## monoclinic Be$_2$PO$_3$N in Pm
ML-DFT (r2SCAN) results
electronic permittivity by r2SCAN: 3.0